Properties predicted by machine learning for real and hypothetical materials (not first-principles results):

With ML-DFT (r2SCAN), we obtain for the (010) face of GaBeMgPN4 (#7) an ionization energy of 5.20 eV.
With ML-DFT (r2SCAN), we obtain for Hf2Cu on 3C-SiC(110) an interfacial energy σ of 1.22 J/m2.
Calculations on Bi8Zr3La (#139) with ML-DFT (r2SCAN) yield a bulk modulus K of 70 GPa.
With ML-hybrid DFT (HSE06), we obtain for the point defect Li_Zn in Sn2Zn2AsP3 (#5) (remark: further charges may be stable) an acceptor ionization energy (-/0) of 0.01 eV.
With ML-r2SCAN+rVV10, we obtain for amorphous Ge86In8Ti6 (remark: a learned potential made the glass) a modulus of elasticity in tension of 76 GPa.
With ML-DFT (r2SCAN), we obtain for In5Ag3Ca2 (#72) a Drude plasma energy ħΩ_p of 4.63 eV.
Calculations on the (110) face of aluminum sulfide (Al2S3) (#141) (from the bulk band edges) with ML-hybrid DFT (HSE06) yield an ionization energy of 6.75 eV.
With ML-r2SCAN+rVV10, we obtain for a bcc Li (100)/monoclinic InGa3N4 (010) [wurtzite (11-20)] junction (remark: this method failed a lab check) a work per unit area to separate the interface into two free surfaces of 2.14 J/m2.
With ML-DFT (r2SCAN), we obtain for Al and Ce on each other's sites in Ce15Al9Mo10N15 (Amm2) (charge: 0) a formation energy of a pair of neighbouring anti-site defects of 2.72 eV.
Calculations on the point defect Va_Zr[0] in Mn4Zr3Ba5O17 (#221) (μ_Zr at the Zr-rich limit) with ML-DFT (r2SCAN) yield a formation energy of 11.31 eV.
Calculations on HfSiO4 with a crystalline Hf3MoN4 metal gate with ML-DFT (r2SCAN) (remark: a learned potential made the glass; this method failed a lab check) yield an eWF of 4.91 eV.
With ML-r2SCAN+rVV10, we obtain for a two-layer CuC2S2O6H6 slab (remark: this method failed a lab check) an energy per unit area required to separate the layers of 0.318 J/m2.